Values estimated by a neural network for known or invented materials:

With ML-HSE06, we obtain for monoclinic As2S2O9 (Cc) a reflectance below the gap of 0.073.

Calculations on hexagonal Pr-Ir-Pd compound PrIrPd (P63/mmc) with ML-r2SCAN yield a mean sound speed of 2.12 km/s.